crystal & space group & case & theory & remark & result \\
\hline
Y8Co2TeSe4S & P2/m & - & ML-HSE06 & - & estimated energy gap 0.00 eV \\
SrFe2P4Se14(001) surface & P-1 & from the bulk band edges & ML-HSE06 & - & ionization energy 6.10 eV \\
SrFe7 & P-31m & - & ML-r²SCAN & - & bulk modulus B 93 GPa \\
CuRhCaSi2(100) surface & I-4m2 & - & ML-r²SCAN & - & surface energy per unit area 1.31 J m-2 \\
Cs2TeO3 (cesium tellurite) & P-3m1 & - & ML-r²SCAN & - & effective hole mass 4.4 m_e \\
Hg2MnS3 & Imm2 & - & ML-r²SCAN+rVV10 & - & direction-averaged phonon thermal conductivity of the isotopically pure crystal at 300 K from the Boltzmann transport equation with r2SCAN 0.78 W/(m·K) \\
amorphous SiO2/HfO2 interface modified by an oxide layer of 50 at.% Sn and 50 at.% Zr on a cation basis & - & - & ML-r²SCAN & a learned potential made the glass; this method failed a lab check; the HfO2 is largely crystalline & gate threshold voltage shift -0.101 V \\
Ge29.3Te4O66.7 glass & - & - & ML-r²SCAN+rVV10 & a learned potential made the glass & formation energy -1.65 eV/atom \\
Ba in Cu at 750 K & - & - & ML-r²SCAN & - & Gibbs energy of GB segregation -2.28 eV \\
CsMn2Se3 & Cmmm & (061) surface & ML-r²SCAN+rVV10 & - & surface energy per unit area 0.39 J m-2 \\
CoNi3O6 & Pc & - & ML-r²SCAN & without LO-TO splitting & highest Γ-point phonon frequency 659 cm^-1 \\
Sb3N5 & C2/c & - & ML-r²SCAN & without LO-TO splitting & highest Γ-point phonon frequency 1383 cm^-1 \\